These calculated values have been blurred a little, so none is exact.

For a system consisting of substitutional Al on the Zr site neighboring substitutional La on the Hf site in ordered Hf0.5Zr0.5O2 (Pc, no. 7, long-range-ordered alloy) (remark: the host may rearrange around Al_Zr–La_Hf(0)), the approximate HSE06 (0/2-) transition level below the conduction band is 4.3 eV.
With exchange and correlation described by approximate HSE06, the (+/0) donor level below the conduction band for substitutional F on the O site neighboring a Si-on-Hf antisite defect in HfSiO4 (I4_1/amd, no. 141) is about 2.7 eV.
Result for Ca on Zr's site next to Ge on Zr's site in monoclinic ZrO2 (P21/c) (remark: the host may rearrange around Ca_Zr–Ge_Zr(0)), approximate HSE06 level, (0/2-) transition level below the conduction band: about 3.6 eV.
Entry for substitutional Hf on the Ge site neighboring substitutional Y on the Ge site in alpha-quartz GeO2 (P3_121, no. 152) (remark: the host may rearrange around Hf_Ge–Y_Ge(+1); a lower state of Hf_Ge–Y_Ge(+1) may be missing; the host may rearrange around Hf_Ge–Y_Ge(+2)): approximate HSE06 (2+/+) double donor level below the conduction band = about 5.10 eV.
Note that the approximate HSE06 (+/0) donor level below the conduction band for substitutional In on the Sn site neighboring substitutional In on the Sn site in rutile SnO2 is 2.73 eV.
If approximate HSE06 is used for substitutional Sr on the Hf site neighboring substitutional Ti on the Hf site in o-HfO2 (Pca2_1, no. 29) (remark: the host may rearrange around Sr_Hf–Ti_Hf(0)), the resulting (0/2-) transition level below the conduction band is 4.78 eV.
With the approximate HSE06 functional, the (+/0) donor level below the conduction band for substitutional C on the O site neighboring an interstitial Cu atom in low quartz (SiO2) works out to about 4.97 eV.
The (0/2-) transition level below the conduction band that approximate HSE06 assigns to Mg on In's site next to Zn on In's site in zinc-blende InP (F-43m) is 1.06 eV.
In approximate HSE06, the (2+/0) transition level below the conduction band associated with substitutional Hf on the La site neighboring substitutional Si on the La site in hexagonal La2O3 (remark: the host may rearrange around Hf_La–Si_La(0)) is about 1.2 eV.
Approximate HSE06 (3+/-) transition level below the conduction band for C on O's site next to Nb on Zr's site in monoclinic ZrO2 (P21/c): 2.5 eV.
Property: (+/-) transition level below the conduction band; system: substitutional Al on the Zn site neighboring a Se vacancy defect in cubic ZnSe (remark: the host may rearrange around Al_Zn–v_Se(-1)); approximate HSE06 value: 0.05 eV.
The approximate HSE06 value of the (3+/+) transition level below the conduction band for substitutional Sc on the Ga site neighboring a Ga self-interstitial in wurtzite GaN (P6_3mc, no. 186) (remark: Sc_Ga–Ga_i(+3) has rearranged away from the named sites; Sc_Ga–Ga_i(+1) has rearranged away from the named sites) is about 0.20 eV.
For substitutional Si on the Al site neighboring a N vacancy defect in wurtzite AlN (P6_3mc, no. 186), approximate HSE06 gives the (-/3-) transition level below the conduction band as 0.5 eV.
Q: What is the approximate HSE06 (+/0) donor level below the conduction band for F on C's site next to Si on C's site in 4H-SiC (P63mc)? A: 0.25 eV.
Note that the approximate HSE06 (4+/3+) transition level below the conduction band for N on O's site next to Si on In's site in bixbyite In2O3 (Ia-3) is 1.38 eV.
